Rough figures, taken from calculations and perturbed at random.

The value we adopt for the approximate HSE06 hybrid DFT (2-/3-) CTL below the CBM of a complex of a hafnium monovacancy and substitutional tungsten on the hafnium site in m-HfO2 (remark: W_Hf–v_Hf can rearrange into a lower defect) is about 1.60 eV.
For a system consisting of a complex of substitutional aluminum on the silicon site and substitutional aluminum on the silicon site in quartz (SiO2) (P3_221, trigonal), the approximate HSE06 hybrid DFT (0/-) CTL below the CBM is about 6.87 eV.
Property: (3+/2+) CTL below the CBM; system: a complex of substitutional zirconium on the lanthanum site and substitutional silicon on the lanthanum site in hexagonal La2O3 (P-3m1, trigonal) (remark: the host may rearrange around Si_La–Zr_La(+3)); approximate HSE06 hybrid DFT value: 4.7 eV.
Turning to a hafnium monovacancy in hafnon (HfSiO4) (remark: the host may rearrange around v_Hf(+2); the host may rearrange around v_Hf(+1)), the approximate HSE06 hybrid DFT (2+/+) CTL below the CBM amounts to about 6.7 eV.
The approximate HSE06 hybrid DFT data give the (+/0) CTL below the CBM for F on S's site next to Se on S's site in 2H-MoS2 (P63/mmc) (remark: F_S–Se_S(0) has its parts in two layers) as about 1.2 eV.
For a system consisting of Ge on Si's site next to interstitial H in β-Si3N4 (P63/m), the approximate HSE06 hybrid DFT (+/-) CTL below the CBM is about 3.20 eV.
With exchange and correlation described by approximate HSE06 hybrid DFT, the (2+/0) CTL below the CBM for a complex of substitutional oxygen on the arsenic site and substitutional oxygen on the arsenic site in zinc blende AlAs (remark: the host may rearrange around O_As–O_As(0)) is about 0.94 eV.
System: F on O's site next to F on O's site in α-quartz GeO2 (P3121); functional: approximate HSE06 hybrid DFT; (0/2-) CTL below the CBM: -0.01 eV.
